Estimates for ideal, clean interfaces

Formula; Theory; Work of separation (WoS) [J m-2]
P4/mmm Ba2Nb5O9(001) on Pm-3n V3Si(100); estimated r²SCAN+rVV10; 2.1